| Crystal | Functional | Remark | Electron barrier from the first layer into the second [eV] |
|---|---|---|---|
| In0.25Al0.1875Ga0.5625As/InAs1−xPx (x = 0.75) interface (substrate: AlAs0.9375P0.0625(001)) | ML-HSE06 + SOC | this method failed a lab check | -0.23 |
| Si1−xGex (x = 0.0625)/AlxGa1−xAs (x = 0.25) interface (substrate: Si0.25Ge0.75(001)) | ML-HSE06 + SOC | this method failed a lab check | 0.74 |
| AlxGa1−xN (x = 0.9375)/zinc oxide interface (substrate: Cd0.25Zn0.75O(0001)) | ML-HSE06 + SOC | this method failed a lab check | -1.39 |
| In0.1875Ga0.8125As0.6875Sb0.3125/In0.25Al0.75As0.5Sb0.5 interface (substrate: InAs0.625P0.375(001)) | ML-HSE06 + SOC | this method failed a lab check | 0.89 |
| ZnxCd1−xSe (x = 0.6875)/InxAl1−xAs (x = 0.3125) interface (substrate: Zn0.75Cd0.25Se(001)) | ML-HSE06 + SOC | this method failed a lab check | 0.59 |
| AlxIn1−xSb (x = 0.875)/indium phosphide interface (substrate: GaAs0.8125Sb0.1875(001)) | ML-HSE06 + SOC | this method failed a lab check | -0.28 |
| Cd0.5625Mg0.4375Se0.6875Te0.3125/In0.0625Al0.6875Ga0.25Sb interface (substrate: GaP(001)) | ML-HSE06 + SOC | this method failed a lab check | 0.25 |
| GaAs1−xSbx (x = 0.125)/Al0.25Ga0.75As0.375P0.625 interface (substrate: AlAs0.25P0.75(001)) | ML-HSE06 + SOC | this method failed a lab check | 0.10 |
| In0.5Al0.125Ga0.375As/Al0.375Ga0.625As0.6875Sb0.3125 interface (substrate: InP(001)) | ML-HSE06 + SOC | this method failed a lab check | 0.56 |
| indium arsenide/Al0.75Ga0.25As0.4375Sb0.5625 interface (substrate: GaSb(001)) | ML-HSE06 + SOC | this method failed a lab check | 1.15 |
| gallium antimonide/In0.375Al0.1875Ga0.4375Sb interface (substrate: GaSb(001)) | ML-HSE06 + SOC | this method failed a lab check | 0.09 |
| InxAl1−xAs (x = 0.875)/Si1−xGex (x = 0.875) interface (substrate: ZnTe(001)) | ML-HSE06 + SOC | this method failed a lab check | 0.05 |
| AlAs1−xPx (x = 0.9375)/AlAs1−xPx (x = 0.375) interface (substrate: GaAs(110)) | ML-HSE06 + SOC | this method failed a lab check | 0.19 |
| Sn/Si0.46875Ge0.40625Sn0.125 on Si(001) | ML-HSE06 + SOC | this method failed a lab check | -0.11 |
| GaAs0.375P0.625/In0.0625Al0.375Ga0.5625As0.1875P0.8125 on GaP(110) | ML-HSE06 + SOC | this method failed a lab check | -0.23 |
| InxAl1−xP (x = 0.625)/gallium phosphide interface (substrate: InP(001)) | ML-HSE06 + SOC | this method failed a lab check | -0.45 |
| GaAs1−xPx (x = 0.125)/AlAs1−xPx (x = 0.1875) interface (substrate: GaSb(001)) | ML-HSE06 + SOC | this method failed a lab check | 0.42 |
| InxAl1−xAs (x = 0.625)/InAs0.1875P0.5Sb0.3125 interface (substrate: GaSb(001)) | ML-HSE06 + SOC | this method failed a lab check | -0.13 |
| AlxGa1−xAs (x = 0.6875)/AlAs0.3125P0.5Sb0.1875 interface (substrate: GaAs(001)) | ML-HSE06 + SOC | this method failed a lab check | -0.34 |
| gallium antimonide/CdSe1−xTex (x = 0.3125) interface (substrate: InAs(001)) | ML-HSE06 + SOC | this method failed a lab check | -0.55 |
| gallium antimonide/AlxGa1−xSb (x = 0.375) interface (substrate: InP(001)) | ML-HSE06 + SOC | this method failed a lab check | 0.01 |
| GaP1−xSbx (x = 0.8125)/AlxGa1−xSb (x = 0.5) interface (substrate: GaAs(001)) | ML-HSE06 + SOC | this method failed a lab check | -0.18 |
| In0.5Ga0.5As/Zn0.625Cd0.375S0.0625Se0.9375 on AlP0.875Sb0.125(110) | ML-HSE06 + SOC | this method failed a lab check | 0.12 |
| germanium/CdS1−xSex (x = 0.5) interface (substrate: GaSb(110)) | ML-HSE06 + SOC | this method failed a lab check | 0.32 |